According to ML-r2SCAN+rVV10, Cs₂TlScCl₆ [Fm3̄m, No. 225] has an estimated VBM–CBM gap of 3.81 eV. According to ML-DFT (r2SCAN), Nb₄MoRu₃ [Pmmm, No. 47] has an estimated VBM–CBM gap of 0.00 eV. According to ML-DFT (r2SCAN), the a-ZrO₂–crystalline Hf₃V interface (remark: a learned potential made the glass) has an unrelaxed interfacial separation energy per unit area of 4.74 J m-2. According to ML-hybrid DFT (HSE06), the (1 1 1) surface plane of Ba₂LuZrIn₂F₁₃ [P2/m, No. 10] (from the bulk band edges) has an E_vac − E_VBM of 5.75 eV.